Surrogate-model predictions for materials that may not exist (not calculations):

Calculations on the (100) facet of Cr3 Li2 O8 in P4bm, #100 with ML-r2SCAN yield an ionization energy of 5.98 eV.

Calculations on a hexagonal Sr (10-10)/cubic YH2 (111) junction with ML-r2SCAN+rVV10 (remark: this method failed a lab check) yield an ideal work of separation (W_sep) of 0.78 J/m².